Learned estimates of DFT results (not simulated directly)

Q: What does ML-r2SCAN meta-GGA give for CoTa6W5 (Immm)?
A: The ε2^inter(3 eV) is 17.8.

Task: estimate the ML-r2SCAN meta-GGA result for hexagonal NbTiP (P-62m).
Answer: ε2^inter(3 eV) 15.3

Task: estimate the ML-r2SCAN+rVV10 result for tetragonal YSbOTe2 (P4/nmm).
Answer: ε2^inter(3 eV) 6.12

Q: What does ML-r2SCAN meta-GGA give for orthorhombic AgCuSr4N2 (Amm2)?
A: The ε2^inter(3 eV) is 6.03.